Compound	Functional	Remark	DC dielectric constant
amorphous B0.59La0.41Ox	ML-r2SCAN	a learned potential made the glass	13.0
amorphous hafnium yttrium scandium oxynitride (Y/(Hf+Y+Sc) = 0.37, Sc/(Hf+Y+Sc) = 0.05, N/(N+O) = 0.93)	ML-r2SCAN	a learned potential made the glass	23.3
amorphous Si0.58Al0.42O1.79	ML-r2SCAN	a learned potential made the glass	5.18
amorphous Ni0.54B0.37Al0.09 (density 2.648 g/cm³)	ML-r2SCAN	a learned potential made the glass	16.0
amorphous Sb40As22Te19S19	ML-r2SCAN	a learned potential made the glass	33.9
amorphous silicon aluminum hafnium oxynitride (Al/(Si+Al+Hf) = 0.36, Hf/(Si+Al+Hf) = 0.26, N/(N+O) = 0.5)	ML-r2SCAN	a learned potential made the glass	11.8
amorphous Si0.76P0.12K0.12O1.88	ML-r2SCAN	a learned potential made the glass	4.58
amorphous Al52Y48 oxide	ML-r2SCAN	a learned potential made the glass	13.4